Learned estimates of DFT results:

| Crystal | Symmetry | System | Functional | Remark | Result |
|---|---|---|---|---|---|
| cubic platinum diarsenide | No. 205 | (100) slab, from the bulk band edges | ML-HSE06 | - | ionization energy 5.51 eV |
| non-crystalline In–Ge–Se (11 at.% In, 7 at.% Ge and 82 at.% Se) | - | - | ML-r2SCAN with HSE06's shift | a learned potential made the glass; this method failed a lab check | predicted optical band gap E_g from the Tauc plot 1.40 eV |
| hexagonal Rh3Sn13Ag3Li3Ba3 | No. 176 | - | ML-r2SCAN+rVV10 | - | predicted energy band gap 0.00 eV |
| monoclinic In5LiGe2Se5S6 | No. 15 | - | ML-r2SCAN+rVV10 | - | predicted energy band gap 1.03 eV |
| SrSn0.25Ti0.75O3/PbSn0.25Ti0.75O3 interface on a (001) LSAT substrate | - | - | an ML model of a dielectric-dependent hybrid + SOC | this method failed a lab check | valence band lineup (SrSn0.25Ti0.75O3 measured from PbSn0.25Ti0.75O3) -1.24 eV |
| rhombohedral AlFe8Nb3 | No. 160 | (11-20) slab | ML-r2SCAN | - | electron work function 4.17 eV |
| trigonal WCu2O4 | No. 157 | (2-1-13) slab, from the bulk band edges | ML-HSE06 | - | ionization energy 6.24 eV |
| tetragonal ammonium fluosilicate | No. 87 | - | ML-r2SCAN | - | electron effective mass m* 0.58 mₑ |
| NbC on AlGaAs2(110) | - | - | ML-r2SCAN | - | interface energy E_int 0.87 J/m² |
| Sr2Cr6Si3C | C2221 | - | ML-r2SCAN | without LO-TO splitting | top zone-centre optical mode 621 cm^-1 |
| KRhF6 | P-1 | K and Rh on each other's sites, charge: 0 | ML-r2SCAN | - | formation energy of a close antisite pair 4.16 eV |
| cubic VNaRb2Cl6 | No. 225 | - | ML-r2SCAN+U+rVV10 | - | hole effective mass 6.7 mₑ |
| monoclinic HfCaNa2O4 | No. 10 | calculated at 300 K | ML-r2SCAN | - | κ_lat without phonon-isotope scattering 6.6 W m-1 K-1 |
| orthorhombic Rh2FeCuO5 | No. 36 | (110) slab, from the bulk band edges | ML-r2SCAN+U | - | ionization energy 5.12 eV |
| monoclinic Ru2NbTa6 | No. 12 | (20-1) slab | ML-r2SCAN | - | electron work function 4.02 eV |
| rhombohedral NbTiO3 | No. 161 | (11-20) slab | ML-r2SCAN | - | ionization energy 4.19 eV |